Compound	Symmetry	Theory	Formation energy [eV per atom]
As2HfO8Pb	C2/c, monoclinic	ML-DFT-r2SCAN	-2.02
AlCu8Ge2V	P1, triclinic	ML-r2SCAN+rVV10	-0.04